Surrogate-model predictions

| Compound | Functional | Remark | Work of separation [J/m²] |
|---|---|---|---|
| Ir(001) on Ca-ended CaZrO3(010) (orthorhombic perovskite structure) | ML-r2SCAN+rVV10 | this method failed a lab check: a work of adhesion's change between two substrates | 1.49 |
| Ti (0001) on top of Zr-terminated orthorhombic perovskite-structured CaZrO3 (010) | ML-r2SCAN+rVV10 | this method failed a lab check: a work of adhesion's change between two substrates | 2.43 |
| WSi2 (110) (I4/mmm)/BaGeO3 (001) (P2_12_12_1) | ML-r2SCAN+rVV10 | this method failed a lab check: work of separation | 0.91 |
| P21/m TaS3(10-1) on P-6m2 ZrTe(10-11) | ML-r2SCAN+rVV10 | - | 1.43 |
| Mg (0001) on top of W5Si3-structured Mo5Si3 (101) | ML-r2SCAN+rVV10 | this method has passed no lab check, and failed one on pairs that react | 2.35 |
| Ba (110) on top of TiAl-terminated antiperovskite-structured Ti3AlN (001) | ML-r2SCAN+rVV10 | this method has passed no lab check, and failed one on pairs that react | 1.43 |
| ThNi2 (10-10) (P6/mmm)/La3TaO7 (100) (Cmcm) | ML-r2SCAN+rVV10 | this method failed a lab check: work of separation | 1.52 |
| Pnma PtSi(011) on R-3m Ge4As2Te7(0001) | ML-r2SCAN+rVV10 | this method failed a lab check: work of separation | 0.75 |
| Pt (001) on top of ruthenium diboride-structured RuB2 (110) | ML-r2SCAN+rVV10 | this method has passed no lab check, and failed one on pairs that react | 4.7 |
| NbIr3 (100) (Pm-3m)/Pt (111) (Fm-3m) | ML-r2SCAN+rVV10 | - | 5.75 |
| Sm2O2S (0001) (P-3m1)/InGaO3 (0001) (P6_3/mmc) | ML-r2SCAN+rVV10 | - | 1.46 |
| C2/c Cu6Sn5(001) on Fm-3m ZrC(100) | ML-r2SCAN+rVV10 | - | 2.07 |